These calculated values have been blurred a little, so none is exact

crystal	symmetry	case	functional	remark	result
hexagonal boron nitride	-	B vacancy (V_B)	approximate HSE06	v_B(-3) may not be converged; v_B can rearrange into a lower defect	(2−/3−) charge transition level above the VBM 4.47 eV
alpha-quartz silica	-	Ge-vacancy pair (Ge_Si–V_Si)	approximate HSE06	Ge_Si–v_Si(-2) can rearrange into a lower defect; Ge_Si–v_Si(-2) may not be converged; Ge_Si–v_Si(-4) has rearranged away from the named sites; Ge_Si–v_Si(-4) may not be converged; Ge_Si–v_Si can rearrange into a lower defect	(2−/4−) charge transition level above the VBM 6.05 eV
baddeleyite-type hafnium oxide	-	N-Sn pair (N_O–Sn_Hf)	approximate HSE06	-	(2+/+) charge transition level above the VBM 1.37 eV
wurtzite AlN	P63mc	Zn on Al's site next to Zr on Al's site	approximate HSE06	at or just beyond a band edge in HSE06	(−/2−) charge transition level above the VBM 5.77 eV
monoclinic ZrO2	P21/c	C on O's site next to N on O's site	approximate HSE06	a level of C_O–N_O may be missing	(2+/+) charge transition level above the VBM 3.64 eV
4H-silicon carbide	-	B-B pair (B_C–B_C)	approximate HSE06	-	(−/2−) charge transition level above the VBM 1.59 eV
periclase (magnesium oxide)	-	Ga-vacancy pair (Ga_Mg–V_Mg)	approximate HSE06	-	(−/3−) charge transition level above the VBM 6.24 eV
wurtzite gallium nitride	-	In-Mg pair (In_Ga–Mg_Ga)	approximate HSE06	a level of In_Ga–Mg_Ga(0) may be missing	(0/−) charge transition level above the VBM -0.43 eV